cubic Al7Fe5Si2P2 in No. 215 by ML-DFT (r2SCAN) => optical reflectivity R at 650 nm 47 %
HfMn3N4 in Im-3m by ML-DFT (r2SCAN) => stiffness matrix element C44 124 GPa